Estimated by a model fitted to DFT

[surrogate r2SCAN+rVV10] hexagonal Ru7B3 (10-10)/cubic Fe (100) junction: interface separation energy = 4.58 J m-2
[surrogate r2SCAN+rVV10] Fm-3m PbS(100) on F-43m Li2AgSb(100): interface separation energy = 0.73 J m-2
[surrogate r2SCAN+rVV10] tetragonal CoSn2 (110)/cubic GaN (110) junction (remark: this method failed a lab check: work of separation): interface separation energy = 1.5 J m-2
[surrogate r2SCAN+rVV10] Fd-3m ScNi2(100) on F-43m YPtSb(110) (remark: this method failed a lab check: work of separation): interface separation energy = 2.49 J m-2
[surrogate r2SCAN+rVV10] tetragonal AlGaAs2 (100) [zincblende (110)]/orthorhombic MgSiN2 (010) junction: interface separation energy = 1.03 J m-2
[surrogate r2SCAN+rVV10] P4/mmm NbIr(101) on I41/amd Sn(101): interface separation energy = 2.96 J m-2
[surrogate r2SCAN+rVV10] cubic NiAl (110)/cubic LaSn3 (100) junction: interface separation energy = 1.93 J m-2
[surrogate r2SCAN+rVV10] tetragonal SrWO4 (101)/orthorhombic Sr2Sn (101) junction: interface separation energy = 1.33 J m-2